ML-r2SCAN+rVV10 gives amorphous Bi2O3-Al2O3 (29 mol% Al2O3, balance Bi2O3) (remark: a learned potential made the glass) a Young's modulus of 54 GPa. ML-r2SCAN+rVV10 gives amorphous Si59Co41 oxynitride with 28% N (remark: a learned potential made the glass) a Young's modulus of 105 GPa. ML-r2SCAN+rVV10 gives amorphous Ge49Se37S14 (remark: a learned potential made the glass) a Young's modulus of 30.9 GPa. ML-DFT-r2SCAN predicts that amorphous Co69Sc17Fe14 (remark: a learned potential made the glass; the modulus is about 15% above a fully relaxed glass's) has a Young's modulus of 125 GPa. ML-r2SCAN+rVV10 predicts that amorphous P56In44 oxide (remark: a learned potential made the glass) has a Young's modulus of 65 GPa. ML-r2SCAN+rVV10 gives amorphous P35Hf35Ba30 oxide (remark: a learned potential made the glass) a Young's modulus of 58 GPa. ML-r2SCAN+rVV10 predicts that amorphous La91H9 (2.364 g/cm3) (remark: a learned potential made the glass) has a Young's modulus of 38.9 GPa. ML-r2SCAN+rVV10 predicts that amorphous HfO2-SiO2-Al2O3 (molar ratio 48.7:47.7:3.6) (remark: a learned potential made the glass) has a Young's modulus of 97 GPa. ML-r2SCAN+rVV10 gives amorphous SnO2-WO3-P2O5 (molar ratio 75.9:17.1:7) (remark: a learned potential made the glass) a Young's modulus of 91 GPa. ML-r2SCAN+rVV10 gives amorphous B57N35H8 at 2.559 g/cm³ (remark: a learned potential made the glass) a Young's modulus of 337 GPa. ML-r2SCAN+rVV10 predicts that amorphous B2O3-MgO-SiO2-CaO (molar ratio 41.8:27:19.9:11.3) (remark: a learned potential made the glass) has a Young's modulus of 57 GPa. ML-r2SCAN+rVV10 predicts that amorphous Zr39H29N32 at 2.098 g/cm³ (remark: a learned potential made the glass) has a Young's modulus of 144 GPa. ML-DFT-r2SCAN gives amorphous Fe46Ni30Co24 (remark: a learned potential made the glass; the modulus is about 15% above a fully relaxed glass's) a Young's modulus of 148 GPa. ML-DFT-r2SCAN predicts that amorphous Si36Fe28Co22La14 (remark: a learned potential made the glass; the modulus is about 15% above a fully relaxed glass's) has a Young's modulus of 110 GPa. ML-r2SCAN+rVV10 gives amorphous Ga0.7La0.21Si0.09O0.71N0.56 (remark: a learned potential made the glass) a Young's modulus of 111 GPa. ML-r2SCAN+rVV10 predicts that amorphous As44Ge25Te23Sb8 (remark: a learned potential made the glass) has a Young's modulus of 31.3 GPa. ML-r2SCAN+rVV10 predicts that amorphous Cu74Si26 oxide (remark: a learned potential made the glass) has a Young's modulus of 70 GPa. ML-r2SCAN+rVV10 gives amorphous SnO2-MgO-ZnO (molar ratio 59:33:8) (remark: a learned potential made the glass) a Young's modulus of 128 GPa. ML-r2SCAN+rVV10 predicts that amorphous HfO2-Ta2O5-SiO2 (molar ratio 46.2:18.3:35.5) (remark: a learned potential made the glass) has a Young's modulus of 93 GPa. ML-r2SCAN+rVV10 predicts that amorphous Bi49Ta39Zr12 oxide (remark: a learned potential made the glass) has a Young's modulus of 71 GPa. ML-DFT-r2SCAN gives amorphous W66Zr26Ni8 (remark: a learned potential made the glass; the modulus is about 15% above a fully relaxed glass's) a Young's modulus of 146 GPa. ML-r2SCAN+rVV10 predicts that amorphous GeO2-Nb2O5-La2O3-TiO2 (molar ratio 72.1:8.7:7.6:11.6) (remark: a learned potential made the glass) has a Young's modulus of 64 GPa. ML-r2SCAN+rVV10 gives amorphous Se48As29Te23 (remark: a learned potential made the glass) a Young's modulus of 15.8 GPa. ML-r2SCAN+rVV10 predicts that amorphous Zr42Sr32Na26 oxide (remark: a learned potential made the glass) has a Young's modulus of 72 GPa. ML-r2SCAN+rVV10 predicts that amorphous ZrO2-MgO-SiO2-Ga2O3 (molar ratio 47.7:37.6:13.2:1.5) (remark: a learned potential made the glass) has a Young's modulus of 126 GPa. ML-r2SCAN+rVV10 gives amorphous ZnO-Ga2O3-SiO2 (molar ratio 69.8:16.3:14) (remark: a learned potential made the glass) a Young's modulus of 90 GPa. ML-r2SCAN+rVV10 gives amorphous Co61Pb17Fe15Si7 oxide (remark: a learned potential made the glass) a Young's modulus of 70 GPa. ML-DFT-r2SCAN predicts that amorphous B47P42Co11 (remark: a learned potential made the glass; the modulus is about 15% above a fully relaxed glass's) has a Young's modulus of 138 GPa. ML-r2SCAN+rVV10 gives amorphous Si42Al43Ba15 oxide (remark: a learned potential made the glass) a Young's modulus of 73 GPa. ML-DFT-r2SCAN predicts that amorphous Ti69Zr18B13 (remark: a learned potential made the glass; the modulus is about 15% above a fully relaxed glass's) has a Young's modulus of 96 GPa. ML-r2SCAN+rVV10 gives amorphous GeO2-SiO2-ZrO2 (28 mol% SiO2 and 14 mol% ZrO2, balance GeO2) (remark: a learned potential made the glass) a Young's modulus of 55 GPa. ML-r2SCAN+rVV10 gives amorphous Sn54S33Ti13 (remark: a learned potential made the glass) a Young's modulus of 40.7 GPa.